| Crystal | Space group | System | Method | Result |
|---|---|---|---|---|
| NiSi64 | P-43m, No. 215 | at 300 K | ML-r2SCAN meta-GGA | lattice contribution to thermal conductivity in the isotopically pure limit 31.4 W/(m K) |
| RbSnF5 | C2/c, No. 15 | at 300 K | ML-r2SCAN meta-GGA | lattice contribution to thermal conductivity in the isotopically pure limit 0.82 W/(m K) |
| Sc3O4Cl | Cmcm, No. 63 | at 300 K | ML-r2SCAN meta-GGA | lattice contribution to thermal conductivity in the isotopically pure limit 7.7 W/(m K) |
| TlAgGa2Si2O8 | R3 | temperature: 300 | ML-r2SCAN meta-GGA | isotropic average of the lattice thermal conductivity tensor at 300 K without isotopic disorder (phonon Boltzmann equation, r2SCAN meta-GGA) 0.86 W/(m K) |